Estimates, from a fitted model

compound | ML-estimated C44 [GPa]
Cs2SBr6 8.5
BaTlF5 18.1
Cu0.74Fe0.18Mg0.08Al1.96Lu0.04O4 118
GdW3 74
IrC 102
Rb3SiH7 6.8
HoNbAu 43.0
YDy 24.7